Properties predicted by machine learning for real and hypothetical materials

With ML-HSE06 hybrid DFT, we obtain for SnLa2O5 in P21/c an estimated band-gap energy of 4.45 eV. With an ML model of a dielectric-dependent hybrid + SOC, we obtain for SrTiO3/Y0.5Bi0.5GaO3 on SrTiO3(001) (remark: this method failed a lab check) a VBO (SrTiO3 − Y0.5Bi0.5GaO3) of -0.70 eV. Calculations on Mg2SeO in P3m1 (at 300 K) with ML-r²SCAN+rVV10 yield a lattice thermal conductivity κ_l in the absence of isotopic disorder of 17.5 W m-1 K-1. With ML-r²SCAN and r²SCAN+rVV10, we obtain for Zn5TeSe4 in I-4m2 a high-frequency relative permittivity of 6.71. Calculations on 1L gallium(II) sulfide/hafnium(0001) with ML-r²SCAN+rVV10 yield a work of separation without relaxation of 5.47 J m⁻². Calculations on amorphous Co71Mg29 oxynitride with 25% N with ML-r²SCAN with HSE06's shift (remark: a learned potential made the glass; this method failed a lab check) yield an estimated optical band gap (Tauc) of 3.30 eV. With ML-r2SCAN meta-GGA, we obtain for YCaO2 in P4/nmm a modulus of rigidity of 81 GPa. Calculations on BiCu2O2(SbO4) in Pnma with ML-r2SCAN meta-GGA yield a hole mass of 6.4 m0. With ML-r2SCAN meta-GGA, we obtain for the (31-1) surface of NbZn2 in C2/m a surface formation energy of 1.84 J m⁻². Calculations on GeB3O6 in Pa-3 with ML-r2SCAN meta-GGA yield an ε_elec from r2SCAN of 2.33. Calculations on Au2Pd2Mg in C2/m with ML-HSE06 hybrid DFT yield an estimated band-gap energy of 0.00 eV. With ML-HSE06 hybrid DFT, we obtain for non-crystalline Ga58S5Sb5Se27Si5 (remark: a learned potential made the glass) an estimated band gap E_g excluding band-tail states of 1.96 eV. Calculations on Tl(0001) on Hf-ended SrHfO3(101) (orthorhombic perovskite structure) with ML-r²SCAN+rVV10 (remark: this method failed a lab check) yield an ideal work of separation (W_sep) of 0.66 J m⁻². With ML-r2SCAN meta-GGA, we obtain for Bi4BaSi3O13 in P63 a bulk elastic modulus of 74 GPa. Calculations on strontium orthogermanate in P42/ncm with ML-r2SCAN meta-GGA yield a high-frequency relative permittivity of 3.60. With ML-r2SCAN meta-GGA, we obtain for iridium in titanium at 750 K a grain boundary segregation free energy of -0.53 eV. With an ML model of a learned potential, we obtain for non-crystalline LaSiOxNy (La:Si = 63:37, O:N = 90:10) a density of 5.18 g/cm³. With ML-r2SCAN meta-GGA, we obtain for tantalum hemicarbide in contact with β-Ga2O3(100) an energy per unit interface area of -0.19 J m⁻². With ML-r²SCAN+rVV10 with HSE06 band edges, we obtain for the orthorhombic calcium sulfate (100)/hexagonal molybdenum diselenide (0001) heterojunction a VBO (CaSO4 − MoSe2) of -3.48 eV. With ML-HSE06 hybrid DFT, we obtain for the (2 0 1) face of Ba3Ge7TeSe9 in P1 (from the bulk band edges) an ionization potential of 4.97 eV. Calculations on Lu2MgAl4Te4Se6 in P-3m1 with ML-HSE06+D3 yield an estimated band-gap energy of 2.21 eV. With ML-r2SCAN meta-GGA, we obtain for Hf2SrBaN4 in P4mm a conduction-band effective mass of 0.39 m0. With ML-HSE06 hybrid DFT, we obtain for Mg_Ga in Ga2SiTe in I-42d (remark: further charges may be stable) an ε(+/0) − E_v of 0.01 eV. Calculations on the (0 1 0) face of AlTaHf2 in Cmcm with ML-r2SCAN meta-GGA yield a work function Φ of 4.68 eV.